Estimates, from a fitted model

# ML-estimated band gap [eV]; ML-estimated bulk modulus [GPa]; ML-estimated mean atomic volume [Å³]; ML-estimated thermal conductivity [W/(cm K)]
rubidium thulium telluride (Rb3TmTe3): 2.27 15.8 43 0.0072
magnesium titanium oxide (Mg11Ti10O31): 4.40 162 10.2 0.068
Ti0.7Si0.3B2O5: 4.06 119 11.0 0.053
KSbTe2: 0.50 24.1 35 0.0080
Sb2PdSe2S4: 1.12 30.2 23 0.026
Er2W3O12: 3.91 73 14.3 0.024
RbCOCl3: 5.88 9.7 25 0.0069
NaVCuO4: 2.00 70 11.9 0.025
Cs2WO1.76Cl4.24 (Fm-3m): 2.92 11.7 28 0.0054
EuSi6N8: 2.90 175 11.3 0.11
Cu2ZnSn0.16Ge0.84S4: 2.01 81 19.0 0.031
potassium nickel bromide (KNiBr3): 2.61 19.5 28 0.010
Sr3Tm2P4S16: 3.11 37.7 23 0.010
FeAs0.9B0.1Se: 0.29 118 15.8 0.063
lutetium gallium palladium sulfide (Lu3GaPdS7): 1.87 77 20 0.015
Pd3SBr7: 1.63 17.0 27 0.016
Cd3K2Ge2S8 (C2): 2.91 26.6 25 0.010
Sb2Se2.52S0.48: 1.19 29.7 27 0.009
Ho2Ga4S9: 2.64 61 21 0.017
Al2Ga5B3Sb6As4: 0.97 79 23 0.065
Ni2CdI2O2: 2.24 36.0 20 0.022
barium erbium niobium oxide (Ba2ErNbO6): 3.79 149 14.9 0.030
Cu2Sn0.51Si0.49S3: 1.50 77 18.9 0.016
lithium niobium copper sulfide (LiNbCu3S4): 2.60 42.4 19.5 0.028